Estimates, from a fitted model

# ML-estimated thermal conductivity [W/(cm K)]; ML-estimated formation enthalpy [eV atom⁻¹]; ML-estimated melting temperature [K]
BaCd₂N₂ = 0.052 -0.24 1300
Er₂CuSi₄O₁₂ = 0.0393 -3.15 1700
K₂Mo₃Sb₃ = 0.0389 -0.24 1300
As₃Pd = 0.112 -0.23 960
Sr(FeP₃)₄ = 0.090 -0.53 1500
Ti₃Pb₂S₂ = 0.0340 -0.95 1500
OsO₀.₀₄S₁.₉₆ = 0.193 -0.51 1900
B₂Rh = 0.494 -0.26 1800